ML estimates for materials that may not exist (not calculations):

a-SiO₂/a-HfO₂ heterostructure with a ternary oxide interlayer of 75 cation% Sn and 25 cation% Mg by ML-r²SCAN (remark: a learned potential made the glass; this method failed a lab check; the HfO2 is largely crystalline) => threshold shift -0.097 V
amorphous SiO2/HfO2 with an oxide layer of 75% Sc and 25% Mg by ML-r²SCAN (remark: a learned potential made the glass; this method failed a lab check; the HfO2 is largely crystalline) => threshold shift -0.185 V
a-SiO₂/a-HfO₂ heterostructure with a ternary oxide interlayer of 50 cation% La and 50 cation% Lu at a cation sheet density of 10.9×10¹⁴ cm⁻² by ML-r²SCAN (remark: a learned potential made the glass; this method failed a lab check; the HfO2 is largely crystalline) => threshold shift -0.449 V
a-SiO₂/a-HfO₂ heterostructure with a ternary oxide interlayer of 75 cation% Li and 25 cation% Cs by ML-r²SCAN (remark: a learned potential made the glass; this method failed a lab check; the HfO2 is largely crystalline) => threshold shift -1.398 V
a-SiO₂/a-HfO₂ heterostructure with a ternary oxide interlayer of 75 cation% La and 25 cation% Ga by ML-r²SCAN (remark: a learned potential made the glass; this method failed a lab check; the HfO2 is largely crystalline) => threshold shift -0.517 V
amorphous SiO2/HfO2 with an oxide layer of 75% Gd and 25% La by ML-r²SCAN (remark: a learned potential made the glass; this method failed a lab check; the HfO2 is largely crystalline) => threshold shift -0.506 V
a-SiO₂/a-HfO₂ heterostructure with a ternary oxide interlayer of 75 cation% V and 25 cation% Po by ML-r²SCAN (remark: a learned potential made the glass; this method failed a lab check; the HfO2 is largely crystalline) => threshold shift -0.601 V
a-SiO₂/a-HfO₂ heterostructure with a ternary oxide interlayer of 75 cation% Ag and 25 cation% Cs by ML-r²SCAN (remark: a learned potential made the glass; this method failed a lab check; the HfO2 is largely crystalline) => threshold shift -1.351 V
a-SiO₂/a-HfO₂ heterostructure with a ternary oxide interlayer of 75 cation% Pb and 25 cation% Cs by ML-r²SCAN (remark: a learned potential made the glass; this method failed a lab check; the HfO2 is largely crystalline) => threshold shift -1.329 V
amorphous SiO2/HfO2 with an oxide layer of 50% Gd and 50% Dy, at 10.9×10¹⁴ cations/cm² by ML-r²SCAN (remark: a learned potential made the glass; this method failed a lab check; the HfO2 is largely crystalline) => threshold shift -0.414 V
a-SiO₂/a-HfO₂ heterostructure with a ternary oxide interlayer of 50 cation% In and 50 cation% Nb by ML-r²SCAN (remark: a learned potential made the glass; this method failed a lab check; the HfO2 is largely crystalline) => threshold shift -0.139 V
amorphous SiO2/HfO2 with an oxide layer of 50% Sc and 50% Te by ML-r²SCAN (remark: a learned potential made the glass; this method failed a lab check; the HfO2 is largely crystalline) => threshold shift -0.478 V